Crystal, Symmetry, Method, Distance to the next conduction band [eV]
GaAu3F12, P4/nmm, ML-r²SCAN, 0.1
Na2SnSe3, C2/c, ML-r²SCAN, 0.3